Neural-network predictions for possibly hypothetical materials (not simulated directly).

When Ba10Ca3Zn2Te5O30 (space group R-3) is calculated with ML-r²SCAN (remark: without LO-TO splitting), the top optical phonon is 761 cm⁻¹. When In$_{8}$Te$_{3}$Se$_{6}$S$_{3}$ (space group I4$_{1}$md) is calculated with ML-r²SCAN (remark: without LO-TO splitting), the top optical phonon is 330 cm⁻¹. When B2AlCrO6 (space group R3) is calculated with ML-r2SCAN+U (remark: without LO-TO splitting), the top optical phonon is 1248 cm⁻¹. We ran ML-r²SCAN on Sr2Mn2As3P3 (space group I4cm) (remark: without LO-TO splitting) and found that its top optical phonon is 368 cm⁻¹. We ran ML-HSE on Al$_{2}$Ag$_{3}$BAs$_{2}$P$_{4}$Se$_{18}$ (space group Pmm2) (remark: without LO-TO splitting) and found that its top optical phonon is 629 cm⁻¹. When AgCuHgSiS$_{4}$ (space group I-4) is calculated with ML-r²SCAN (remark: without LO-TO splitting), the top optical phonon is 497 cm⁻¹. We ran ML-r²SCAN on Sn2(SeO3)F2 (space group Pnma) (remark: without LO-TO splitting) and found that its top optical phonon is 796 cm⁻¹. We ran ML-r²SCAN on Mg$_{3}$Nb$_{2}$Co$_{2}$Sb$_{3}$Pd (space group C2/c) (remark: without LO-TO splitting) and found that its top optical phonon is 294 cm⁻¹. When RaGaAtO$_{6}$ (space group P312) is calculated with ML-r²SCAN (remark: without LO-TO splitting), the top optical phonon is 649 cm⁻¹. We ran ML-r²SCAN on AsTeS$_{2}$ (space group P1) (remark: without LO-TO splitting) and found that its top optical phonon is 389 cm⁻¹. We ran ML-r2SCAN+rVV10 on CsBrCl$_{2}$ (space group R-3m) (remark: without LO-TO splitting) and found that its top optical phonon is 283 cm⁻¹. When BaAl2Si2O8 (space group P-3c1) is calculated with ML-r²SCAN (remark: without LO-TO splitting), the top optical phonon is 1139 cm⁻¹. When Am$_{6}$MnVO$_{8}$ (space group P4/mmm) is calculated with ML-r2SCAN+U (remark: without LO-TO splitting), the top optical phonon is 511 cm⁻¹. We ran ML-r²SCAN on Co$_{10}$Si$_{6}$C (space group P-43m) (remark: without LO-TO splitting) and found that its top optical phonon is 599 cm⁻¹. When Zn$_{3}$B$_{2}$Cr$_{12}$S$_{24}$ (space group I-4m2) is calculated with ML-r²SCAN (remark: without LO-TO splitting), the top optical phonon is 589 cm⁻¹. When Ga$_{6}$Si$_{3}$Ag$_{6}$Mo$_{2}$O$_{22}$ (space group Cmcm) is calculated with ML-r²SCAN (remark: without LO-TO splitting), the top optical phonon is 976 cm⁻¹.